SrGa2Te2Se2 (#66), (010) face; ML-RPBE; E_ads(N) from RPBE 2.03 eV
CaHg2Se2S (#36), (110) face; an ML model of the study of adsorption in HSE06+D4 (starting from r²SCAN's structures); ΔE_ads(CO) at the HSE06-D4 level -0.34 eV
SiAuTe (#12), (100) face; an ML model of the study of adsorption in HSE06+D4 (starting from r²SCAN+rVV10's structures); adsorption energy of chlorine from HSE06 with the D4 dispersion correction -0.05 eV
U2O3Al (#65), (201) face; ML-r²SCAN; DFT-r2SCAN adsorption energy of atomic hydrogen -0.56 eV
Ba5NiO2 (C2/m), (20-1) surface; an ML model of the study of adsorption in HSE06 (starting from r²SCAN+rVV10's structures); HSE06 adsorption energy of S -2.65 eV
6H-Ba3CdRu2O9, (20-21) face; ML-RPBE; E_ads(N) from RPBE 1.54 eV
Ge3NiAlSi3 (#146), (10-11) face; ML-RPBE; E_ads(S) from RPBE -0.83 eV
Rb5Ta12F20 (#12), (001) face; an ML model of the study of adsorption in HSE06 (starting from r²SCAN's structures); HSE06 adsorption energy of O 0.30 eV
MoNiCu6 (#123), (201) face; ML-RPBE; RPBE adsorption energy of OH -0.54 eV
Ni5CuZn4 (#123), (001) face; ML-RPBE; E_ads(O) from RPBE 0.30 eV
Zr12BGa6N5 (R-3m), (10-14) surface; ML-r²SCAN; DFT-r2SCAN adsorption energy of atomic hydrogen -1.11 eV
BaBeS2 (#122), (110) face; an ML model of the study of adsorption in HSE06+D4 (starting from r²SCAN's structures); adsorption energy of hydrogen from HSE06 with the D4 dispersion correction 1.27 eV
ScTiN2 (#166), (10-14) face; ML-RPBE; E_ads(H) from RPBE 0.50 eV
Ba10Ti7SiGe4 (Im-3m), (100) surface; an ML model of the study of adsorption in HSE06+D4 (starting from r²SCAN's structures); adsorption energy of oxygen from HSE06 with the D4 dispersion correction -2.72 eV
ordered V3Ge0.75Sn0.25 (#47), (001) face; an ML model of the study of adsorption in HSE06 (starting from r²SCAN's structures); HSE06 adsorption energy of F -2.18 eV
LaNi4Cu (P-6m2), (10-10) surface; ML-RPBE; RPBE adsorption energy of COOH -1.61 eV
C9H3N3 (#15), (15-2) face; an ML model of the study of adsorption in HSE06+D4 (starting from r²SCAN's structures); adsorption energy of hydrogen from HSE06 with the D4 dispersion correction 0.58 eV
MoBe3 (#61), (121) face; an ML model of the study of adsorption in HSE06+D4 (starting from r²SCAN's structures); ΔE_ads(CO) at the HSE06-D4 level -2.45 eV
KAu4Sn2 (I-4c2), (100) surface; ML-r²SCAN; DFT-r2SCAN adsorption energy of atomic chlorine -1.40 eV
CdTe (F-43m), (100) surface; an ML model of the study of adsorption in HSE06 (starting from r²SCAN's structures); HSE06 adsorption energy of S 0.87 eV
Nb2MoRh9 (#123), (100) face; an ML model of the study of adsorption in HSE06 (starting from r²SCAN's structures); HSE06 adsorption energy of O -0.97 eV
Er2LuC2 (I41/amd), (100) surface; an ML model of the study of adsorption in HSE06+D4 (starting from r²SCAN's structures); adsorption energy of fluorine from HSE06 with the D4 dispersion correction -3.24 eV
TiGa3Al2C2 (#156), (0001) face; ML-r²SCAN; DFT-r2SCAN OH adsorption energy -1.06 eV
ordered GeSe0.875S0.125 (#2), (101) face; an ML model of the study of adsorption in HSE06+D4 (starting from r²SCAN's structures); ΔE_ads(CO) at the HSE06-D4 level -0.35 eV
MgAl2SiAs4 (#7), (001) face; an ML model of the study of adsorption in HSE06+D4 (starting from r²SCAN's structures); adsorption energy of hydrogen from HSE06 with the D4 dispersion correction 0.17 eV
Sr3AgGa (#63), (112) face; ML-r²SCAN; DFT-r2SCAN adsorption energy of atomic hydrogen -0.69 eV
Pd13Te3 (Fd-3m), (110) surface; ML-RPBE; E_ads(O) from RPBE 1.48 eV
V3MoN4 (P63/mmc), (11-22) surface; ML-RPBE; E_ads(H) from RPBE -0.70 eV
CoMn3N4 (#121), (103) face; ML-RPBE; E_ads(O) from RPBE 0.54 eV
ordered Ba0.5Ca0.5S (#194), (10-14) face; ML-RPBE; E_ads(H) from RPBE 1.21 eV
CoCu (Cmcm), (010) surface; ML-RPBE; E_ads(N) from RPBE 0.61 eV
ZrO2 (#61), (210) face; an ML model of the study of adsorption in HSE06 (starting from r²SCAN's structures); HSE06 adsorption energy of F 1.38 eV